| crystal | method | remark | W_sep [J/m2] |
|---|---|---|---|
| IrO2(100) covered by Cr(110) | ML-r2SCAN+rVV10 | this method failed a lab check | 4.65 |
| BeO(10−10) covered by Pb(001) | ML-r2SCAN+rVV10 | this method failed a lab check | 0.33 |
| RuO2(101) covered by Ag(111) | ML-r2SCAN+rVV10 | this method failed a lab check | 1.31 |
| Mo2N(100) covered by Pd(111) | ML-r2SCAN+rVV10 | this method failed a lab check | 3.75 |
| Bi(0001) on TiSi(110) (FeB structure) | ML-r2SCAN+rVV10 | this method failed a lab check | 0.83 |
| Re(0001) on CoSi(110) (FeSi structure) | ML-r2SCAN+rVV10 | this method failed a lab check | 4.19 |
| corundum-structured Al2O3(11−20) covered by Y(0001) | ML-r2SCAN+rVV10 | this method failed a lab check | 2.21 |
| K(110) on LiF(110) (rock salt structure) | ML-r2SCAN+rVV10 | this method failed a lab check | 0.22 |
| quartz-structured GeO2(0001) covered by Zn(0001) | ML-r2SCAN+rVV10 | this method failed a lab check | 0.33 |
| LiF(110) covered by Cu(111) | ML-r2SCAN+rVV10 | this method failed a lab check | 0.53 |
| TiAl(101) on B-ended MgB2(10−14) (aluminium diboride structure) | ML-r2SCAN+rVV10 | this method failed a lab check | 2.99 |
| Cu(001) on ZnAl2O4(001) (spinel structure) | ML-r2SCAN+rVV10 | this method failed a lab check | 0.96 |
| S-ended Ti2SC(0001) covered by Cu(111) | ML-r2SCAN+rVV10 | this method failed a lab check | 1.93 |
| InTaO4(−111) covered by Rh(001) | ML-r2SCAN+rVV10 | this method failed a lab check | 1.64 |
| Pd(111) on TiO2(110) (brookite structure) | ML-r2SCAN+rVV10 | this method failed a lab check | 0.99 |
| PdCoO2(01−12) covered by CoAl(110) | ML-r2SCAN+rVV10 | this method failed a lab check | 2.67 |